Estimates, from a fitted model

Columns: ML-estimated linear thermal expansion coefficient [ppm/K]; ML-estimated Debye temperature Θ_D [kelvin]; ML-estimated bulk modulus [GPa]; ML-estimated shear modulus [GPa]
HfBr4, 28.6 118 12 6.7
Ba0.8O0.2, 26.1 109 11 6.1
Zn₂SiSe₄, 9.7 256 49 25.2
LaCu6S8, 12.2 295 79 28.5
Hf2OC, 7.6 431 250 134
RbAl(SiO₃)₂, 9.9 496 55 39.9
VCl₀.₄₀₈Br₀.₆₁₂ (Fm3̄m, no. 225), 21.7 207 30 15.5
Na₀.₉₄K₀.₀₆InTe₂O₆, 17.8 284 47 25.6